* Y2Zr3Sc15Zn20Pd3 in Cmmm: ML-r2SCAN Im ε_inter at ħω = 0.75 eV 37.3
* Mg4MnO3 in Cmmm: ML-r2SCAN Im ε_inter at ħω = 0.75 eV 6.4
* ZnRh3O6 in Cmmm: ML-r2SCAN Im ε_inter at ħω = 0.75 eV 18.5
* Y2Pt4InGe3 in P-4m2: ML-r2SCAN Im ε_inter at ħω = 0.75 eV 34.0